Estimated by a model fitted to DFT

Compound  Method  Remark  Work of separation W_sep [J m-2]
gallium fluoride (01-12) covered by hafnium disilicide (021)  ML-estimated r2SCAN+rVV10  this method failed a lab check: work of separation  0.64
Cu2HgGeS4(001) covered by iron platinum (101)  ML-estimated r2SCAN+rVV10  this method failed a lab check: work of separation  1.72
Al(001) on SrMoO4(001) (scheelite structure)  ML-estimated r2SCAN+rVV10  this method failed a lab check: a work of adhesion's change between two substrates  0.58
P3121 AlPO4(10-10) on P21 HfZrO4(10-2) [ferroelectric hafnia (210)]  ML-estimated r2SCAN+rVV10  -  1.58
Rb2PtS2(011) covered by Ge4As2Te7(0001)  ML-estimated r2SCAN+rVV10  -  0.31
K2PtS2(011) covered by ZrGeTe4(010)  ML-estimated r2SCAN+rVV10  -  0.25
Cu3Au(111)/FeB-type titanium monoboride (210)  ML-estimated r2SCAN+rVV10  this method has passed no lab check, and failed one on pairs that react  3.49
Pb(001) on Nb2O5(100) (B-type pentoxide structure)  ML-estimated r2SCAN+rVV10  this method failed a lab check: a work of adhesion's change between two substrates  0.46
cobalt monoboride (210) covered by Zr5Al3C(10-10)  ML-estimated r2SCAN+rVV10  -  3.7
gold(111)/anti-rutile-type dititanium nitride (111)  ML-estimated r2SCAN+rVV10  this method has passed no lab check, and failed one on pairs that react  2.59
ruthenium(10-10) covered by YGa2(0001)  ML-estimated r2SCAN+rVV10  -  3.71
CuAu(001) covered by TaRu(110)  ML-estimated r2SCAN+rVV10  -  3.97
aluminum arsenide (111)A covered by ruthenium(0001)  ML-estimated r2SCAN+rVV10  this method failed a lab check: work of separation  2.47
gadolinium vanadate (110) covered by silica(001) [P4_12_12]  ML-estimated r2SCAN+rVV10  -  2.05
osmium diantimonide (010) covered by Cu3Al(100)  ML-estimated r2SCAN+rVV10  this method failed a lab check: work of separation  1.8
copper tungsten sulfide (001) covered by chromium tetraboride (101)  ML-estimated r2SCAN+rVV10  this method failed a lab check: work of separation  1.08
AlInAs2(100) [zincblende (110)] covered by Ba3Nb2O8(01-12)  ML-estimated r2SCAN+rVV10  -  1.43
copper cadmium germanium selenide (001) covered by tantalum nitride (10-10) [P-6m2]  ML-estimated r2SCAN+rVV10  this method failed a lab check: work of separation  0.63
Ba(110) on Y2Si2O7(111) (thortveitite structure)  ML-estimated r2SCAN+rVV10  this method failed a lab check: a work of adhesion's change between two substrates  0.94
iron diphosphide (010) covered by SrCaSi(001)  ML-estimated r2SCAN+rVV10  -  1.7
disilicon dinitride oxide (010) covered by FeAl3Si2(110)  ML-estimated r2SCAN+rVV10  this method failed a lab check: work of separation  2.49
copper(100) covered by CuAu(101)  ML-estimated r2SCAN+rVV10  -  2.92
hexagonal molybdenum disulfide (0001) covered by lanthanum antimonide (100)  ML-estimated r2SCAN+rVV10  this method failed a lab check: work of separation  0.42
P63/mmc Hf(10-10) on R-3m MgCN2(01-12)  ML-estimated r2SCAN+rVV10  this method failed a lab check: work of separation  1.79